radium molybdenum oxide Ra3Mo2O9 (space group R-3m); ML-r2SCAN+U; electron band mass: 3.0 m₀
Sn2(CN2)F2 (space group P-3m1); ML-DFT-r2SCAN; electron band mass: 0.67 m₀
neodymium molybdenum oxide Nd2Mo3O12 (space group C2/c); ML-DFT-r2SCAN; electron band mass: 3.6 m₀
magnesium chromium selenide MgCr2Se4 (space group Fd-3m); ML-DFT-r2SCAN; electron band mass: 0.63 m₀
strontium gallium titanium sulfide Sr2GaTiS5 (space group Cmc21); ML-DFT-r2SCAN; electron band mass: 3.7 m₀
HfSnSe3 (space group P21/m); ML-r2SCAN+rVV10; electron band mass: 0.66 m₀
Y4Te3Se2S2 (space group P-1); ML-r2SCAN+rVV10; electron band mass: 0.48 m₀
K2PtI6 (space group P4/mnc); ML-r2SCAN+rVV10; electron band mass: 0.47 m₀
C27H29NO6S (space group P1); ML-r2SCAN+rVV10; electron band mass: 11.3 m₀
sodium cadmium platinum selenide Na2CdPtSe4 (space group P2/m); ML-DFT-r2SCAN; electron band mass: 0.41 m₀
C12H8AgI3O5 (space group P-1); ML-r2SCAN+rVV10; electron band mass: 4.2 m₀
Zn3ScInO6 (space group R3m); ML-DFT-r2SCAN; electron band mass: 0.32 m₀